Estimated by a model fitted to DFT

ML-estimated r2SCAN predicts that Ba_Hf–V_Hf pair carrying total charge -6 in monoclinic HfO2 has a diffusion barrier of 3.22 eV.